# Predictions of a model fitted to DFT for possibly hypothetical materials (not simulated directly)

| crystal | symmetry | system | theory | surface energy σ [J/m2] |
|---|---|---|---|---|
| Fe2Ge | P-3m1 | (10-10) surface | ML-r2SCAN meta-GGA | 1.40 |
| Hf2B3 | I4/m | (231) surface | ML-r2SCAN meta-GGA | 2.99 |
| CrNi2Rh(111) | P4/mmm | - | ML-r2SCAN meta-GGA | 2.15 |
| Fr2SrCdI6 | P-3m1 | (20-21) surface | ML-r²SCAN+rVV10 | 0.20 |